Surrogate-model predictions

estimated r2SCAN+rVV10 run on Fm-3m Ir2P(100) on I4/mmm Gd2BiO2(103) finished: work of separation W_sep = 2.78 J/m^2
estimated r2SCAN+rVV10 run on CaWO4 (001)/BaSe (100) stack finished: work of separation W_sep = 0.39 J/m^2
estimated r2SCAN+rVV10 run on ZrN (100)/Ho (0001) stack finished: work of separation W_sep = 2.28 J/m^2
estimated r2SCAN+rVV10 run on HoRh (100)/TaC (100) stack finished: work of separation W_sep = 3.2 J/m^2
estimated r2SCAN+rVV10 run on TiGe2 (111)/YGe3 (010) stack finished: work of separation W_sep = 2.3 J/m^2
estimated r2SCAN+rVV10 run on NaHoS2 (10-14)/BaHfN2 (001) stack finished: work of separation W_sep = 1.11 J/m^2
estimated r2SCAN+rVV10 run on N-terminated tungsten carbide-structured TaN (10−12) with a TiAl (101) overlayer (remark: this method has passed no lab check, and failed one on pairs that react) finished: work of separation W_sep = 3.89 J/m^2
estimated r2SCAN+rVV10 run on Pm-3n Mo3Ge(110) on Pbcn Mo2C(010) finished: work of separation W_sep = 5.35 J/m^2